At the ML-r2SCAN, quasi-harmonic to first order level, SnFe4P12 [No. 58] shows a mean linear thermal expansion at 300 K by r2SCAN of 7.6 10⁻⁶/K.